Rough figures, taken from calculations and perturbed at random

β-Si3N4 in P63/m, substitutional Ti on the Si sublattice paired with a missing Si atom by approximate HSE06 (remark: Ti_Si–v_Si(0) can rearrange into a lower defect; the host may rearrange around Ti_Si–v_Si(0); the host may rearrange around Ti_Si–v_Si(-1); Ti_Si–v_Si can rearrange into a lower defect) => ε(0/-1) − E_V 0.85 eV
wurtzite GaN in P63mc, As_N-C_N complex by approximate HSE06 => +1/0 level, VBM-referenced 1.55 eV